According to ML-r²SCAN, KCa₉TeBr₂O₁₂ (space group #7) has a hole mass of 5.6 m_e.

At the ML-r²SCAN+rVV10 level, ordered W₀.₅Mo₀.₅SeS (space group #6) shows a hole mass of 0.87 m_e.

According to ML-r²SCAN+rVV10, TlRhP₂S₇ (space group #5) has a hole mass of 2.00 m_e.

According to ML-r²SCAN, Sr₂YSbO₆ (space group #225) has a hole mass of 2.09 m_e.

According to ML-r²SCAN+U, Mg₁₄MnCrO₁₆ (space group #47) has a hole mass of 6.5 m_e.

According to ML-r²SCAN, Cs₂CrTe₃O₁₂ (space group #166) has a hole mass of 5.0 m_e.

At the ML-r²SCAN+rVV10 level, RbPdPS₄ (space group #136) shows a hole mass of 3.07 m_e.

At the ML-r²SCAN level, Mg₂GaO₂(BO₃) (space group #15) shows a hole mass of 3.8 m_e.

According to ML-r²SCAN+rVV10, C3H10N9NaO5 (space group Pc) has a hole mass of 11.3 m_e.

According to ML-r²SCAN+rVV10, MgSc₄S₇ (space group #8) has a hole mass of 0.75 m_e.

According to ML-r²SCAN+rVV10, C₉H₁₆ClCuZrO₈ (space group #2) has a hole mass of 21.1 m_e.

According to ML-r²SCAN, Gd₆Cd₂Bi₈SbAsO₂₀ (space group #10) has a hole mass of 0.95 m_e.

At the ML-r²SCAN+U level, Ag₂VF₆ (space group #136) shows a hole mass of 9.4 m_e.

At the ML-r²SCAN+rVV10 level, Sb₆H₄N₂O₇Pa (space group #10) shows a hole mass of 2.33 m_e.

According to ML-r²SCAN, Ca₂OBr₂ (space group #14) has a hole mass of 6.2 m_e.

According to ML-r²SCAN+U, Mn₄Cr₃SnO₁₂ (space group #71) has a hole mass of 4.3 m_e.